Estimates for ideal, clean interfaces

Task: estimate the estimated r²SCAN+rVV10 result for Ag2ZnSiS4 (010) covered by KLaS2 (10-14).
Answer: work per unit area to separate the interface into two free surfaces 0.48 J/m2

Q: What does estimated r²SCAN+rVV10 give for BaTe2 (101) covered by bcc W (100) (remark: this method failed a lab check: work of separation)?
A: The work per unit area to separate the interface into two free surfaces is 2.69 J/m2.

Q: What does estimated r²SCAN+rVV10 give for the interface between Ga (010) and KCl (110) (remark: this method failed a lab check: a work of adhesion's change between two substrates)?
A: The reversible work per unit area to separate the interface into two free surfaces is 0.37 J/m2.

Q: What does estimated r²SCAN+rVV10 give for Ni3C (01-12) covered by PrB6 (111)?
A: The work per unit area to separate the interface into two free surfaces is 3.16 J/m2.

Q: What does estimated r²SCAN+rVV10 give for Fm-3m LaSe(100) on P4/nmm LaCuOS(102) (remark: this method failed a lab check: work of separation)?
A: The work per unit area to separate the interface into two free surfaces is 0.83 J/m2.

Task: estimate the estimated r²SCAN+rVV10 result for Cmcm Hf3AlN(010) on Pm-3m PdCu3(110).
Answer: work per unit area to separate the interface into two free surfaces 4.49 J/m2

Q: What does estimated r²SCAN+rVV10 give for ferroelectric orthorhombic ZrO2 (110) covered by Cu6Sn5 (100) (remark: this method failed a lab check: work of separation)?
A: The work per unit area to separate the interface into two free surfaces is 0.98 J/m2.

Task: estimate the estimated r²SCAN+rVV10 result for HfO2 (010) [Pbca] covered by Ni2Ge (100) (remark: this method failed a lab check: work of separation).
Answer: work per unit area to separate the interface into two free surfaces 1.35 J/m2

Q: What does estimated r²SCAN+rVV10 give for Ta2N (10-10) covered by Pb (111)?
A: The work per unit area to separate the interface into two free surfaces is 2.19 J/m2.

Q: What does estimated r²SCAN+rVV10 give for P63/mmc Cd(10-10) on P63mc AlN(0001)A (remark: this method failed a lab check: work of separation)?
A: The work per unit area to separate the interface into two free surfaces is 2.03 J/m2.

Q: What does estimated r²SCAN+rVV10 give for tetragonal BaTiO3 (110) covered by CoAsS (010)?
A: The work per unit area to separate the interface into two free surfaces is 1.06 J/m2.

Q: What does estimated r²SCAN+rVV10 give for CaNb2O6 (100) covered by TiO (001) (remark: this method failed a lab check: work of separation)?
A: The work per unit area to separate the interface into two free surfaces is 1.28 J/m2.

Task: estimate the estimated r²SCAN+rVV10 result for Pbam Ru5Si3(110) on I4/mcm AgAuF4(110) (remark: this method failed a lab check: work of separation).
Answer: work per unit area to separate the interface into two free surfaces 2.01 J/m2

Task: estimate the estimated r²SCAN+rVV10 result for Bi2Ir2O7 (111) covered by Al (111).
Answer: work per unit area to separate the interface into two free surfaces 3.44 J/m2

Task: estimate the estimated r²SCAN+rVV10 result for XeF2 (101) covered by CoSn2 (101) (remark: this method failed a lab check: work of separation).
Answer: work per unit area to separate the interface into two free surfaces 1.82 J/m2

Task: estimate the estimated r²SCAN+rVV10 result for P4/mmm NbIr(100) on I41/amd YSi2(103).
Answer: work per unit area to separate the interface into two free surfaces 4.28 J/m2